NiRuAuAg in F-43m; ML-r2SCAN; predicted band gap: 0.00 eV
α-Ga₂O₃ (0001) contacted by LaSn₃; ML-r2SCAN with HSE06 band edges (remark: this method failed a lab check); electron barrier: 0.68 eV